* interface of Ga₀.₂₅In₀.₇₅As with In₀.₀₆₂₅Ga₀.₉₃₇₅As₀.₃₁₂₅Sb₀.₆₈₇₅ (substrate: GaAs₀.₃₁₂₅Sb₀.₆₈₇₅(110)): ML-HSE06 with spin–orbit coupling (remark: this method failed a lab check) CBO (In₀.₀₆₂₅Ga₀.₉₃₇₅As₀.₃₁₂₅Sb₀.₆₈₇₅ relative to In₀.₇₅Ga₀.₂₅As) 0.6 eV